Estimated by a model fitted to DFT

crystal, symmetry, case, functional, remark, result
silicon, -, C atom occupying a Si site next to F replacing a Si atom, ML-estimated HSE06, shallow levels aren't counted, E(+1/0) − E_VBM 0.66 eV
4H-SiC, -, single In atom replacing C next to the Sb_Si substitutional defect, ML-HSE06, shallow levels aren't counted, ε(+1/0) above the valence band maximum 1.17 eV
monoclinic HfO2, P21/c, Be_i defect paired with La at a site normally held by Hf at nearest-neighbour distance, ML-predicted HSE06, shallow levels aren't counted, E(-1/-3) − E_VBM 5.66 eV
beta-Ga2O3, C2/m, single Mn atom replacing Ga directly beside Mo at a site normally held by Ga, ML-estimated HSE06, shallow levels aren't counted, ε(+1/0) referenced to the valence band edge 2.51 eV
wurtzite GaN, P63mc, Ti_Ga substitutional defect adjacent to one F atom in place of a host N atom, ML-predicted HSE06, shallow levels aren't counted, energy of the +2/+1 transition above the valence band top 2.27 eV
"crystalline InGaZnO4, with Ga and Zn ordered in rows", -, one Si atom in place of a host In atom and As substituting for Ga side by side, ML-predicted HSE06, shallow levels aren't counted, transition level above valence band (+3/+1) 2.45 eV
cubic BN, -, nearest-neighbor pair of a Cl interstitial and Mn substituting for B, estimated HSE06, shallow levels aren't counted, +1/0 charge-state transition energy above the VBM 2.23 eV
alpha-quartz SiO2, P3221, B_Si-Hf_Si complex, ML-HSE06, shallow levels aren't counted, ε(0/-1) above the valence band maximum 2.1 eV
zinc-blende SiGe, -, "nearest-neighbour pair of substitutional In on the Ge site and the V_Si defect, an ordered alloy", ML-HSE06, shallow levels aren't counted, transition level above valence band (+1/0) 0.09 eV
periclase (MgO), -, interstitial Be paired with the Ga_Mg substitutional defect at nearest-neighbour distance, ML-predicted HSE06, shallow levels aren't counted, ε(+1/-1) above the valence band maximum 6.01 eV
monoclinic ZrO2, -, substitutional Ag on the Zr site next to the Na_i defect, surrogate HSE06, shallow levels aren't counted, transition level above valence band (0/-1) 1.47 eV
theta-Al2O3, C2/m, C_O substitution next to a Li_i interstitial, surrogate HSE06, shallow levels aren't counted, 0/-1 ionization level above the VBM 4.17 eV
β-Si3N4, -, interstitial C atom and Li on the Si sublattice on neighbouring sites, surrogate HSE06, shallow levels aren't counted, -1/-2 ionization level above the VBM 3.25 eV